Machine-learning estimates for known or invented materials (not calculations)

Cr$_{4}$RuRh (F-43m); ML-GGA-PBEsol; intrinsic resistivity at 300 K 25 μΩ·cm
ordered Hf$_{1.5}$Ti$_{0.5}$N (Pm); ML-GGA-PBEsol; intrinsic resistivity at 300 K 29 μΩ·cm
Mg$_{3}$Ga$_{2}$ (P4/mbm); ML-r²SCAN; intrinsic resistivity at 300 K 13 μΩ·cm
Mg4HgSiB4 (P-6m2); ML-r²SCAN; intrinsic resistivity at 300 K 13 μΩ·cm
Al$_{5}$Zn$_{4}$In$_{8}$Ir$_{2}$ (Amm2); ML-PBEsol + SOC; intrinsic resistivity at 300 K 34 μΩ·cm
Hf$_{2}$GaC (P6$_{3}$/mmc); ML-PBEsol + SOC; intrinsic resistivity at 300 K 18 μΩ·cm
Ti$_{6}$Cu$_{7}$Sn$_{16}$ (Fm-3m); ML-r²SCAN; intrinsic resistivity at 300 K 101 μΩ·cm
Sm2Mn3Si5 (Ibam); ML-r²SCAN; intrinsic resistivity at 300 K 93 μΩ·cm
Sc3GeO2 (Immm); ML-r²SCAN; intrinsic resistivity at 300 K 27 μΩ·cm
Lu$_{3}$Mg$_{4}$Al (Immm); ML-r²SCAN; intrinsic resistivity at 300 K 24 μΩ·cm
SiPtZn (Cmcm); ML-GGA-PBEsol; intrinsic resistivity at 300 K 20 μΩ·cm
Ba$_{6}$In$_{2}$N (Fm-3m); ML-r²SCAN; intrinsic resistivity at 300 K 147 μΩ·cm
Sr$_{2}$PrZn$_{15}$Au$_{14}$ (P6/mmm); ML-r²SCAN; intrinsic resistivity at 300 K 27 μΩ·cm
ZrCu$_{2}$Ge$_{2}$ (I4/mmm); ML-r²SCAN; intrinsic resistivity at 300 K 26 μΩ·cm
Ni$_{2}$Zn$_{11}$ (I-43m); ML-r²SCAN; intrinsic resistivity at 300 K 9 μΩ·cm
TiTaCo2 (P4/mmm); ML-PBEsol + SOC; intrinsic resistivity at 300 K 33 μΩ·cm
Ca$_{6}$ZrN$_{7}$ (R-3m); ML-r²SCAN; intrinsic resistivity at 300 K 107 μΩ·cm
HfZrSb (F-43m); ML-PBEsol + SOC; intrinsic resistivity at 300 K 40 μΩ·cm
TiTe (P6$_{3}$/mmc); ML-GGA-PBEsol; intrinsic resistivity at 300 K 90 μΩ·cm
MgHf$_{3}$B$_{8}$ (I4/mmm); ML-GGA-PBEsol; intrinsic resistivity at 300 K 9 μΩ·cm
PdNi$_{8}$ (I4/mmm); ML-r²SCAN; intrinsic resistivity at 300 K 2.8 μΩ·cm
FePb$_{2}$Sb (P4/nmm); ML-r²SCAN; intrinsic resistivity at 300 K 62 μΩ·cm
MgHf2Zr3 (P4/mmm); ML-r²SCAN; intrinsic resistivity at 300 K 66 μΩ·cm
SrCu$_{3}$As$_{2}$ (C2/m); ML-r²SCAN; intrinsic resistivity at 300 K 47 μΩ·cm
V$_{3}$Cr (Immm); ML-PBEsol + SOC; intrinsic resistivity at 300 K 24 μΩ·cm
Ti$_{3}$Au$_{2}$ (R-3c); ML-r²SCAN; intrinsic resistivity at 300 K 70 μΩ·cm
Y$_{3}$ZrTiAl$_{3}$Au (P-3m1); ML-r²SCAN; intrinsic resistivity at 300 K 124 μΩ·cm
Ni$_{5}$GeSi (P4/mmm); ML-r²SCAN; intrinsic resistivity at 300 K 16 μΩ·cm
Mg$_{4}$PdCu (P-3); ML-r²SCAN; intrinsic resistivity at 300 K 8 μΩ·cm
PaFeNi$_{7}$Sn$_{7}$ (R-3); ML-GGA-PBEsol; intrinsic resistivity at 300 K 56 μΩ·cm
MgTi$_{3}$Fe (P4/mmm); ML-r²SCAN; intrinsic resistivity at 300 K 50 μΩ·cm
Sr$_{3}$Ta$_{2}$AlCr$_{3}$Si$_{6}$ (Cmme); ML-r²SCAN; intrinsic resistivity at 300 K 90 μΩ·cm